Estimates, from a fitted model

# ML-estimated lattice constant c [angstroms]; ML-estimated incompressibility [GPa]
Zn2Er3As3O14 (space group R-3m), 11.64 123